Output of a DFT surrogate (not calculations).

[ML-DFT (r2SCAN)] largely disordered Al3Ta on amorphous Al2O3 with 4.5 O/nm² between them (remark: a learned potential made the glass): W_sep (unrelaxed) = 2.24 J m-2
[ML-DFT (r2SCAN)] crystalline Hf₃BaN₄ in contact with amorphous ZrO₂, interfacial oxygen 4.5 nm⁻² (remark: a learned potential made the glass): W_sep (unrelaxed) = 4.57 J m-2
[ML-DFT (r2SCAN)] CoRu in contact with amorphous HfO₂ (remark: a learned potential made the glass): W_sep (unrelaxed) = 2.05 J m-2
[ML-DFT (r2SCAN)] Zn₃Ni in contact with amorphous ZrO₂ (remark: a learned potential made the glass): W_sep (unrelaxed) = 0.94 J m-2
[ML-DFT (r2SCAN)] crystalline NbTaC₂ in contact with amorphous HfSiO₄ (remark: a learned potential made the glass): W_sep (unrelaxed) = 1.18 J m-2
[ML-DFT (r2SCAN)] TiZn on amorphous HfO2 (remark: a learned potential made the glass): W_sep (unrelaxed) = 2.67 J m-2
[ML-DFT (r2SCAN)] Y3Ir on amorphous HfO2 with 4.5 O/nm² between them (remark: a learned potential made the glass): W_sep (unrelaxed) = 3.67 J m-2
[ML-DFT (r2SCAN)] largely disordered CaLu in contact with amorphous ZrO₂ (remark: a learned potential made the glass): W_sep (unrelaxed) = 4.74 J m-2
[ML-DFT (r2SCAN)] crystalline Hf₃ZrN₄ in contact with amorphous ZrO₂ (remark: a learned potential made the glass): W_sep (unrelaxed) = 2.94 J m-2
[ML-DFT (r2SCAN)] crystalline Mo₃Ta in contact with amorphous HfSiO₄ (remark: a learned potential made the glass): W_sep (unrelaxed) = 1.85 J m-2
[ML-DFT (r2SCAN)] crystalline HfBeN₂ in contact with amorphous HfO₂, interfacial oxygen 7 nm⁻² (remark: a learned potential made the glass): W_sep (unrelaxed) = 3.95 J m-2
[ML-DFT (r2SCAN)] crystalline NbWC₂ in contact with amorphous Al₂O₃, interfacial oxygen 2 nm⁻² (remark: a learned potential made the glass): W_sep (unrelaxed) = 2.35 J m-2
[ML-DFT (r2SCAN)] Ti₃Al in contact with amorphous Al₂O₃ (remark: a learned potential made the glass): W_sep (unrelaxed) = 2.94 J m-2
[ML-DFT (r2SCAN)] crystalline WMoC₂ in contact with amorphous HfO₂ (remark: a learned potential made the glass): W_sep (unrelaxed) = 1.49 J m-2
[ML-DFT (r2SCAN)] AgTc in contact with amorphous HfO₂ (remark: a learned potential made the glass): W_sep (unrelaxed) = 0.64 J m-2
[ML-DFT (r2SCAN)] Ag₃Sn in contact with amorphous HfO₂ (remark: a learned potential made the glass): W_sep (unrelaxed) = 0.49 J m-2
[ML-DFT (r2SCAN)] Nb3Sn on amorphous HfO2 (remark: a learned potential made the glass): W_sep (unrelaxed) = 1.40 J m-2
[ML-DFT (r2SCAN)] CuW in contact with amorphous ZrO₂ (remark: a learned potential made the glass): W_sep (unrelaxed) = 1.77 J m-2
[ML-DFT (r2SCAN)] crystalline Ni₃Al in contact with amorphous ZrO₂ (remark: a learned potential made the glass): W_sep (unrelaxed) = 1.83 J m-2
[ML-DFT (r2SCAN)] CoSb in contact with amorphous SiO₂ (remark: a learned potential made the glass): W_sep (unrelaxed) = 0.04 J m-2
[ML-DFT (r2SCAN)] Tl₃Sn in contact with amorphous HfO₂ (remark: a learned potential made the glass): W_sep (unrelaxed) = 0.30 J m-2
[ML-DFT (r2SCAN)] Lu3Co on amorphous ZrO2 (remark: a learned potential made the glass): W_sep (unrelaxed) = 4.41 J m-2
[ML-DFT (r2SCAN)] crystalline Ta₃HfN₄ in contact with amorphous HfO₂ (remark: a learned potential made the glass): W_sep (unrelaxed) = 1.23 J m-2
[ML-DFT (r2SCAN)] HfPb in contact with amorphous HfO₂ (remark: a learned potential made the glass): W_sep (unrelaxed) = 1.51 J m-2